Estimated by a model fitted to DFT

The C_Ga-Ca_Ga complex in wurtzite GaN was studied in ML-estimated HSE06 (remark: shallow levels aren't counted), where its +1/0 charge-state transition energy above the VBM equals 0.83 eV.

Within ML-predicted HSE06, Mn on the W site next to N in place of one S atom in 2H-WS2 [P63/mmc] is found to have a neutral binding energy of 0.76 eV.

The +1 state of the interstitial As atom in YOF (rhombohedral) was studied in ML-predicted HSE06, where its migration barrier equals 1.45 eV.

Within estimated HSE06, a nearest-neighbor pair of a Si_Al substitution and a N atom occupying an O site in rhombohedral LaAlO3 [R-3c] is found to have a binding energy (positive if they attract) (between neutral defects) of 3.88 eV.

Within surrogate r2SCAN, Cu interstitial in charge state 0 in La2O3 (hexagonal) is found to have an activation energy for migration of 0.49 eV.

Within ML-HSE06, Be on Ti's site next to S on O's site in rutile TiO2 [P42/mnm] (remark: shallow levels aren't counted) is found to have a position of the +4/+2 level above the VBM of 1.43 eV.

Within ML-HSE06, Be at a Ga site beside Al in place of one Ga atom in zinc-blende GaP [F-43m] is found to have a pair binding energy at total charge -1 of 0.01 eV.

Within ML-predicted HSE06, C substituting for O paired with a W_Zr substitution in monoclinic ZrO2 (remark: shallow levels aren't counted) is found to have a transition level for +4/0 relative to the VBM of 2.38 eV.

Within ML-estimated HSE06, a nearest-neighbor pair of interstitial iron and substitutional strontium on the hafnium sublattice in monoclinic HfO2 is found to have a binding energy (positive if they attract) (between neutral defects) of 4.95 eV.

I on C's site next to interstitial N in 4H-SiC was studied in ML-predicted HSE06 (remark: shallow levels aren't counted), where its position of the +2/+1 level above the VBM equals 2.27 eV.

Within surrogate HSE06, Nb in place of one Mo atom next to a F interstitial in bulk 2H-MoS2 is found to have a binding energy for E_F pinned at mid-gap of -0.34 eV.

Within ML-estimated r2SCAN, the -3 state of the interstitial N atom in quartz-type GeO2 is found to have a kinetic barrier to long-range diffusion of 1.53 eV.